Compound	Symmetry	System	Method	Result
triclinic Tc3Se4F	P-1, #2	T/K = 300	ML-r2SCAN+rVV10	lattice thermal conductivity without isotope scattering 6.1 W/m-K
CoPdPt2O6	Cmmm	at 300 K	ML-r2SCAN+U	lattice thermal conductivity without isotope scattering 29.3 W/m-K
triclinic C9H13NO3	P-1, #2	temperature: 300	ML-r2SCAN	direction-averaged phonon thermal conductivity of the isotopically pure crystal at 300 K from the Boltzmann transport equation with r2SCAN 1.53 W/m-K
Rb4CrW3Cl4O12	P21/c	at 300 K	ML-r2SCAN	lattice thermal conductivity without isotope scattering 0.46 W/m-K
tetragonal ordered MgTe0.75Se0.25	P-4m2, #115	-	ML-r2SCAN+rVV10	direction-averaged phonon thermal conductivity of the isotopically pure crystal at 300 K from the Boltzmann transport equation with r2SCAN 11.0 W/m-K
rhombohedral La3MnO6	R-3, #148	T/K = 300	ML-r2SCAN	lattice thermal conductivity without isotope scattering 3.6 W/m-K
Cs2PtS2	Immm	at 300 K	ML-r2SCAN	lattice thermal conductivity without isotope scattering 3.13 W/m-K
trigonal BaGaSiH	P3m1, #156	T/K = 300	ML-r2SCAN	lattice thermal conductivity without isotope scattering 9.6 W/m-K
orthorhombic Li2In3Si2As	Imm2, #44	temperature: 300	ML-r2SCAN	direction-averaged phonon thermal conductivity of the isotopically pure crystal at 300 K from the Boltzmann transport equation with r2SCAN 5.2 W/m-K
triclinic BaPt2SiSeS3	P1, #1	T/K = 300	ML-r2SCAN+rVV10	lattice thermal conductivity without isotope scattering 1.50 W/m-K
triclinic Y4Mg3In2O12	P1, #1	-	ML-r2SCAN	direction-averaged phonon thermal conductivity of the isotopically pure crystal at 300 K from the Boltzmann transport equation with r2SCAN 5.1 W/m-K
Zn2PtO4	P4122	at 300 K	ML-r2SCAN+U	lattice thermal conductivity without isotope scattering 19.4 W/m-K
Sr3Fe2O6	R-3c	at 300 K	ML-r2SCAN+U	lattice thermal conductivity without isotope scattering 3.9 W/m-K
tetragonal Rb2CuHgAuS4	I4/mmm, #139	T/K = 300	ML-r2SCAN	lattice thermal conductivity without isotope scattering 0.68 W/m-K
orthorhombic Li4Ca2ThAs4	Immm, #71	T/K = 300	ML-r2SCAN+rVV10	lattice thermal conductivity without isotope scattering 3.8 W/m-K
cubic NaSrAlH6	F-43m, #216	temperature: 300	ML-r2SCAN	direction-averaged phonon thermal conductivity of the isotopically pure crystal at 300 K from the Boltzmann transport equation with r2SCAN 4.8 W/m-K
tetragonal Ba2SrSc2O6	I4/mmm, #139	T/K = 300	ML-r2SCAN	lattice thermal conductivity without isotope scattering 4.3 W/m-K
triclinic LiYHf7O16	P1, #1	temperature: 300	ML-r2SCAN	direction-averaged phonon thermal conductivity of the isotopically pure crystal at 300 K from the Boltzmann transport equation with r2SCAN 4.7 W/m-K
Pb7Bi4Te11Se2	P-1	temperature: 300	ML-r2SCAN+rVV10	direction-averaged phonon thermal conductivity of the isotopically pure crystal at 300 K from the Boltzmann transport equation with r2SCAN 0.62 W/m-K
orthorhombic Ca6Ta3Mn3MoS17	P2_12_12_1, #19	T/K = 300	ML-r2SCAN	lattice thermal conductivity without isotope scattering 1.20 W/m-K
Ca3Ce4MgAl4S16	Imma	at 300 K	ML-r2SCAN	lattice thermal conductivity without isotope scattering 1.61 W/m-K
monoclinic Ti3Nb4Al4WO24	Pc, #7	T/K = 300	ML-r2SCAN	lattice thermal conductivity without isotope scattering 7.2 W/m-K
triclinic LiV4O5F7	P1, #1	T/K = 300	ML-r2SCAN+U	lattice thermal conductivity without isotope scattering 4.5 W/m-K
orthorhombic Ba2Ga2O5	Ima2, #46	T/K = 300	ML-r2SCAN	lattice thermal conductivity without isotope scattering 2.50 W/m-K
monoclinic SrCaZn2As3	P2_1/m, #11	T/K = 300	ML-r2SCAN	lattice thermal conductivity without isotope scattering 2.23 W/m-K
monoclinic PuNb2O8	C2/m, #12	-	ML-r2SCAN	direction-averaged phonon thermal conductivity of the isotopically pure crystal at 300 K from the Boltzmann transport equation with r2SCAN 4.4 W/m-K
monoclinic Ba2CrUS6	C2/m, #12	-	ML-r2SCAN+rVV10	direction-averaged phonon thermal conductivity of the isotopically pure crystal at 300 K from the Boltzmann transport equation with r2SCAN 1.78 W/m-K
orthorhombic Th2Zn2NiF14	Pbca, #61	T/K = 300	ML-r2SCAN	lattice thermal conductivity without isotope scattering 1.64 W/m-K
CuAs2S6	I-4m2	at 300 K	ML-r2SCAN	lattice thermal conductivity without isotope scattering 1.29 W/m-K
orthorhombic TlBa2InO5	Ima2, #46	T/K = 300	ML-r2SCAN	lattice thermal conductivity without isotope scattering 1.77 W/m-K
orthorhombic BaAl2CO3N2	P2_12_12_1, #19	-	ML-r2SCAN	direction-averaged phonon thermal conductivity of the isotopically pure crystal at 300 K from the Boltzmann transport equation with r2SCAN 1.65 W/m-K
Sr9Cd3Sb5P3	I-42d	at 300 K	ML-r2SCAN+rVV10	lattice thermal conductivity without isotope scattering 1.19 W/m-K